monoclinic MgTa2Ir3Sb3 (space group Cc) by ML-r²SCAN → ε∞ (r2SCAN) 15.8
amorphous 46SnO2–29ZrO2–25ZnO (mol%) by ML-r²SCAN (remark: a learned potential made the glass) → static dielectric constant ε0 16.8
orthorhombic Dy3TaO7 (space group C222_1) by ML-r²SCAN → E_f -3.72 eV per atom
tetragonal CaBr2O4 (space group I-42d) by ML-HSE → predicted electronic band gap 3.82 eV